Sc3In4SiNi4 in P-3; ML-r2SCAN; imaginary part of the interband dielectric function at 1.5 eV: 26
intermetallic Mg13Sc2Al2Pb2 in P321; ML-r2SCAN; imaginary part of the interband dielectric function at 1.5 eV: 40